Q: What does ML-r²SCAN give for Sn$_4$Pd$_4$Ba$_3$ in Immm?
A: The formation enthalpy is -0.74 eV/atom.

Q: What does ML-r²SCAN+rVV10 give for Zn$_2$MgSe$_3$ in Imm2 (remark: without LO-TO splitting)?
A: The top zone-centre optical mode is 299 1/cm.

Q: What does ML-r²SCAN+rVV10 give for a Ni (111) coating on rock salt-type NbC (110) (remark: this method failed a lab check)?
A: The work of separation (WoS) is 4.41 J/m^2.

Q: What does ML-r²SCAN+U give for Ni3PdPt2O9 in P3c1?
A: The predicted band gap is 0.88 eV.